| Crystal | Symmetry | Theory | N(E_F) [per eV per atom] |
|---|---|---|---|
| Ba2Ag6SiP | R-3m | ML-r2SCAN | 0.353 |
| PuF2 | I4/mmm | ML-r2SCAN+rVV10 | 0.66 |